Predictions of a model fitted to DFT for materials that may not exist:

formula  symmetry  system  method  remark  result
bilayer MnAs2F12  -  -  ML-r2SCAN+rVV10  this method failed a lab check  work of separation 0.24 J/m²
Li2(OH)Cl  Pnma  Li on Cl's site  ML-r2SCAN with HSE06 band edges  further charges may be stable  transition level above valence band (+1/0) 4.8 eV